# Values estimated by a neural network (not simulated directly)

ML-r2SCAN gives CaZn2Hf2S7 (space group Imm2) a largest harvesting figure of 1.18 GPa.
ML-r2SCAN gives Tb₂Hf₃Al₃Sb₃O₂₁ (space group #24) a largest harvesting figure of 2.50 GPa.
ML-r2SCAN+rVV10 and r2SCAN gives Sr₃La₂BiTe₉Au₃ (space group #173) a largest harvesting figure of 0.61 GPa.
ML-r2SCAN gives BaSbAsO₆ (space group #149) a largest harvesting figure of 1.44 GPa.
ML-r2SCAN gives CuGaTeS (space group #9) a largest harvesting figure of 0.09 GPa.
ML-r2SCAN+U and HSE06 gives Zn₃FeC₈O₁₆ (space group #115) a largest harvesting figure of 0.33 GPa.
ML-r2SCAN+rVV10 and r2SCAN gives Sb3ZrF7 (space group P1) a largest harvesting figure of 3.72 GPa.
ML-r2SCAN+rVV10 and r2SCAN predicts that ZnIn₄O₇ (space group #31) has a largest harvesting figure of 4.90 GPa.
ML-r2SCAN+U and HSE06 predicts that SrCo2Ti2O8 (space group I41cd) has a largest harvesting figure of 2.67 GPa.
ML-r2SCAN and HSE06 predicts that La₁₅YO₂₄ (space group #5) has a largest harvesting figure of 0.00 GPa.
ML-r2SCAN+U and HSE06 predicts that BaSbIrO6 (space group P312) has a largest harvesting figure of 0.79 GPa.
ML-r2SCAN+rVV10 and r2SCAN predicts that Mn(BrO3)2 (space group P-4) has a largest harvesting figure of 1.10 GPa.
ML-r2SCAN predicts that KPb(NO₂)₃ (space group #146) has a largest harvesting figure of 0.97 GPa.
ML-r2SCAN predicts that SrAl(BO₃)F₂ (space group #190) has a largest harvesting figure of 1.41 GPa.
ML-r2SCAN+rVV10 and r2SCAN predicts that LiTlSiI₄ (space group #82) has a largest harvesting figure of 0.83 GPa.
ML-r2SCAN predicts that Be₂HfSnO₆ (space group #146) has a largest harvesting figure of 1.99 GPa.
ML-r2SCAN predicts that MgBC4N4 (space group P-43m) has a largest harvesting figure of 0.18 GPa.
ML-r2SCAN predicts that SrGaAsTe (space group #186) has a largest harvesting figure of 0.92 GPa.
ML-r2SCAN predicts that Mg3CdS4 (space group P21) has a largest harvesting figure of 2.68 GPa.
ML-r2SCAN predicts that BaAl(BO3)F2 (space group P-62c) has a largest harvesting figure of 0.57 GPa.
ML-r2SCAN and HSE06 gives Cu₂HfF₈ (space group #23) a largest harvesting figure of 0.27 GPa.
ML-r2SCAN gives tellurium trioxide (space group #7) a largest harvesting figure of 3.69 GPa.
ML-r2SCAN gives Rh₂TiO(SeO₃)₂ClF (space group #4) a largest harvesting figure of 0.80 GPa.
ML-r2SCAN predicts that Zn₂Lu₂O₅ (space group #160) has a largest harvesting figure of 0.36 GPa.